# Values estimated by a neural network (not first-principles results)

[ML-r2SCAN+rVV10 with HSE06 band edges] GeSe2 [P21/c], Sb on Ge's site (remark: further charges may be stable): trap level Et − Ev (+/0) = 1.12 eV